Machine-learning estimates for materials that may not exist (not calculations).

formula & symmetry & system & theory & remark & result \\
\hline
Mg3Cd8SnTe12 & P1, triclinic & - & ML-HSEsol & - & energy of formation -0.6 eV/atom \\
MnFe2Re2B3 & P-6m2, hexagonal & - & ML-r2SCAN & - & bulk modulus 249 GPa \\
Sc3Si2Te & Immm & - & ML-r2SCAN & - & shear modulus 39 GPa \\
single-layer BiOI/graphite & - & - & ML-r2SCAN+rVV10 with HSE06 band edges & this method failed a lab check & electron barrier -0.1 eV \\
Cs4RbB3Se10 & I-4, tetragonal & Pd_Se & ML-r2SCAN+rVV10 with HSE06 band edges & further charges may be stable & transition level above valence band (0/-1) 1.7 eV \\
Ga0.125In0.875As/In0.5Al0.5As0.875Sb0.125 heterojunction, strained to GaP0.375Sb0.625 (001) & - & - & ML-HSE06+SOC & this method failed a lab check & hole barrier from the first layer into the second 0.2 eV \\
CuAl/H-terminated diamond(111) stack & - & - & ML-r2SCAN with HSE06 band edges & this method failed a lab check & electron barrier 4.8 eV \\
Zr4Mn3AlIr & P1 & - & ML-r2SCAN & - & estimated band gap 0.0 eV \\
KNiF5(10-1) & P21, monoclinic & - & ML-r2SCAN & - & surface energy 0.2 J/m2 \\
Rb2AgAs & Cmcm, orthorhombic & Dy_Rb & ML-DD-RSH-CAM & further charges may be stable; 4f levels left out & transition level above valence band (+1/0) 1.9 eV \\
SnSi2O6 & P4/mmm & interstitial O & an ML model of the study of a defect (r2SCAN, against HSE06's band edges) & further charges may be stable & defect's formation energy in mid-gap, under the growth that favours it 3.8 eV \\
glassy Ga10As23Te34S33 (at.%) & - & - & an ML model of a learned potential & - & density 4.4 g/cm³ \\
amorphous SiO2/HfO2 stack with an oxide layer whose cations are 75% barium and 25% gadolinium & - & - & ML-r2SCAN & a learned potential made the glass; this method failed a lab check; the HfO2 is largely crystalline & threshold shift -1.16 V \\
glassy Ni65N2H33 (at.%, 1.470 g/cc) & - & - & ML-r2SCAN+rVV10 & a learned potential made the glass & Young's modulus 79 GPa \\
crystalline Y3Pt/HfSiO4 interface, with 2 O/nm² at the interface & - & - & ML-r2SCAN & a learned potential made the glass; this method failed a lab check & effective work function 3.7 eV \\
BaZn2SnGe & I4mm, tetragonal & - & ML-r2SCAN & - & energy of formation -0.4 eV/atom \\
Y6MnGa2Ge7 & C2, monoclinic & - & ML-r2SCAN, quasi-harmonic to first order & - & mean linear thermal expansion at 300 K by r2SCAN 13 10⁻⁶/K \\
PbSeSO5 & C2/c & - & ML-HSE06 & - & electronic permittivity 3.3 \\
melt-quenched amorphous Si-Ca-Ge-O-N (cation ratio Si:Ca:Ge = 72:21:7, N/(N+O) = 0.5) & - & - & ML-r2SCAN+rVV10 & a learned potential made the glass & formation energy -2.0 eV/atom \\
Sr8PtN4 & R-3m & - & ML-r2SCAN+rVV10 & - & shear modulus 17 GPa \\
Ni9Ga6Si10 & R-3m & neutral Ni vacancy, Ni-rich & ML-r2SCAN & - & defect formation energy 1.0 eV \\
Ra2LuCd2SbP6O23 & P-1 & - & ML-HSE06 & - & estimated band gap 5.3 eV \\
Ca3C3Se & P3m1, trigonal & - & ML-r2SCAN & - & mean electron mass 1.1 m_e \\
single-layer α-In2Se3 (octahedral In down)/Zr(0001) & - & - & ML-r2SCAN+rVV10 & - & unrelaxed work of separation 6.3 J/m² \\
TlPaF6 & P4/nnc, tetragonal & - & ML-DD-r2SCANH with spin-orbit coupling & - & estimated band gap 7.2 eV \\
Zr0.7Ac0.3O1.85–SiGe3 interface & - & - & ML-r2SCAN with hybrid band edges & a learned potential made the glass; this method failed a lab check & electron barrier 2.2 eV \\
Cs6Al2Ge3F18 & P21/m, monoclinic & - & ML-r2SCAN & - & estimated band gap 5.1 eV \\
glassy (HfO2)0.61(SiO2)0.21(SrO)0.09(ZrO2)0.09 & - & - & ML-r2SCAN+rVV10 & a learned potential made the glass & density 7.1 g/cm³ \\
glassy Mg0.61Si0.39O0.681N0.473 & - & - & ML-r2SCAN with HSE06's shift & a learned potential made the glass; this method failed a lab check & estimated Tauc gap 4.3 eV \\
CaHg6PbSe8 & P21, monoclinic & - & ML-r2SCAN & - & mean linear thermal expansion at 300 K 11 ppm/K \\
glassy (WO3)0.523(In2O3)0.163(SnO2)0.314 & - & - & ML-r2SCAN+rVV10 & a learned potential made the glass & density 6.4 g/cm³ \\
Im-3m Fe(110) on P42/mnm SnO2(101), fit 3 & - & - & ML-r2SCAN+rVV10 with HSE06 band edges & this method failed a lab check & electron barrier -0.1 eV \\